Estimates from a network trained on simulations (not simulated directly).

compound & space group & system & method & remark & result \\
\hline
orthorhombic As2Ba4O & Cmce & - & ML-r²SCAN+rVV10 & - & electron band mass 0.36 mₑ \\
monoclinic Ce2Na3NpS6 & C2/m & (100) slab, from the bulk band edges & ML-HSE06 & - & VBM depth below vacuum 4.09 eV \\
orthorhombic Cu3Sc & Pmmn & (001) slab & ML-r2SCAN & - & work function 4.01 eV \\
orthorhombic BaSn & Cmcm & - & ML-r2SCAN & - & bulk resistivity at room temperature 65 uOhm cm \\
barium in silver at 550 K & - & - & ML-r2SCAN & - & grain-boundary segregation free energy ΔG_seg -1.38 eV \\
single-layer WSe2 on a NbC(100) electrode & - & - & ML-r²SCAN+rVV10 with HSE06 band edges & this method failed a lab check & n-type SBH 0.35 eV \\
tetragonal Ni2ScSi2 & I4/mmm & (105) slab & ML-r2SCAN & - & work function 4.16 eV \\
rhombohedral F48Ti7Zn8Zr & R-3 & - & ML-r²SCAN0 & - & estimated E_gap 7.22 eV \\